Rough figures, taken from calculations and perturbed at random

Formula  Symmetry  System  Functional  Remark  Result
monoclinic ZrO2  P21/c  Cl on O's site next to Ta on Zr's site  approximate HSE06  -  +2/+1 ionization level above the VBM 4.16 eV
HfZrO4  Pc  complex of Al substituting for Hf and Mg at a Hf site, an ordered alloy  approximate HSE06  the host may rearrange around Al_Hf–Mg_Hf(-1)  binding energy of the complex formed via Al_Hf(0) + Mg_Hf(-1) → Al_Hf–Mg_Hf(-1) 1.69 eV
MgO  Fm-3m  migration of interstitial gallium, rock-salt, charge +3  approximate r2SCAN  -  activation energy for migration (in all three dimensions) 0.74 eV
β-Si3N4  P63/m  C at a site normally held by Si next to O occupying one N site  approximate HSE06  -  binding energy at E_F = the valence band's top 1.32 eV
Si  Fd-3m  O migration by the vacancy mechanism, diamond-cubic, on Si's site, paired with a vacancy of Si, charge 0, unpaired electrons: 2  approximate HSE06  If the spin changes on the way, to 0 unpaired electrons, the barrier in r2SCAN could be as low as 1.97 eV; If the spin changes on the way, to 0 unpaired electrons, the barrier in HSE06 could be as low as 2.16 eV; In r2SCAN, in the smaller cell, this record's own spin lies at only 1.89 eV at the highest saddle of the path with 0 unpaired electrons  activation energy for migration (in all three dimensions) 2.47 eV
β-Ga2O3  C2/m  nearest-neighbour configuration of a single H interstitial and the Li-on-Ga substitution  approximate HSE06  the host may rearrange around Li_Ga–H_i(+2)  ε(+2/+1) above the valence band maximum 0.42 eV
Si2N2O  Cmc21  vacancy of Si next to interstitial H  approximate HSE06  v_Si–H_i(-3) may not be converged; the host may rearrange around v_Si(-2); v_Si can rearrange into a lower defect  binding energy of the complex formed via v_Si(-2) + H_i(-1) → v_Si–H_i(-3) 4.99 eV
α-quartz SiO2  -  nearest-neighbour configuration of one Ge atom in place of a host Si atom and a vacancy left by a missing Si atom  approximate HSE06  Ge_Si–v_Si(-1) may not be converged; Ge_Si–v_Si(-2) can rearrange into a lower defect; Ge_Si–v_Si(-2) may not be converged; Ge_Si–v_Si can rearrange into a lower defect  energy of the -1/-2 transition above the valence band top 4.69 eV